Rough figures, taken from calculations and perturbed at random

| compound | symmetry | case | theory | remark | result |
|---|---|---|---|---|---|
| ZnO | - | defect pair of substitutional silver on the zinc site and a zinc vacancy | approximate hybrid DFT (HSE06) | - | binding energy (positive if they attract) (Ag_Zn(0) + v_Zn(+1) → Ag_Zn–v_Zn(+1)) 0.79 eV |
| Ge | - | defect pair of a substitutional boron dopant and a substitutional bismuth dopant | approximate hybrid DFT (HSE06) | - | binding energy (positive if they attract) (between neutral defects) 0.81 eV |
| GaSb | - | defect pair of substitutional beryllium on the gallium site and substitutional tellurium on the antimony site | approximate hybrid DFT (HSE06) | - | binding energy (positive if they attract) (Be_Ga(-1) + Te_Sb(+1) → Be_Ga–Te_Sb(0)) -0.01 eV |
| molybdenite (MoS2) | P63/mmc, no. 194 | defect pair of substitutional carbon on the sulfur site and substitutional phosphorus on the sulfur site | approximate hybrid DFT (HSE06) | C_S–P_S(-2) has its parts in two layers | binding energy (positive if they attract) (Fermi level at the conduction band's bottom) -0.13 eV |